Output of a DFT surrogate for materials that may not exist (not simulated directly)

crystal & symmetry & method & result \\
\hline
Tl2Y2PaSe6 & P63mc & ML-r2SCAN+rVV10 & hole mass 24.3 m_e \\
BaZr2F10 & Cc & ML-r2SCAN+rVV10 & hole mass 30.0 m_e \\
Li3Y3ZrSe8 & R-3m & ML-r2SCAN, averaged at 300 K, over all directions & mean hole mass 0.74 mₑ \\
cesium phosphate & Pnma & ML-DFT-r2SCAN & hole mass 11.1 m_e \\
RbBiCdCl6 & P-31c & ML-r2SCAN+rVV10 & hole mass 17.5 m_e \\
Cs5Na2Tl2Cd2Cl17 & P3 & ML-r2SCAN+rVV10 & hole mass 4.9 m_e \\
Rb2AgBr2F2 & Cmce & ML-r2SCAN+rVV10 & hole mass 2.15 m_e \\
CsCu3Te2 & C2/m & ML-DFT-r2SCAN & hole mass 0.51 m_e \\